Estimates from a network trained on simulations for possibly hypothetical materials (not first-principles results)

[ML-r²SCAN] V5W5Cr2 in C2/m, monoclinic: product of resistivity and electron mean free path along the least favourable axis = 11 ×10⁻¹⁶ Ω m²
[ML-r²SCAN] Ag4MgAl in Cmmm, orthorhombic: VLT (10 nm film) = 45 %
[ML-r²SCAN + spin-orbit coupling] MgZrPd2Sb2 in I-42d, tetragonal: magnitude of the valence-band spin splitting = 0.4 meV
[ML-r²SCAN] ordered Ba0.75Ca2.25HfO5 in C2, monoclinic, evaluated at temperature T = 300 K: frequency ω at which the normalized cumulative κL reaches 90% = 220 1/cm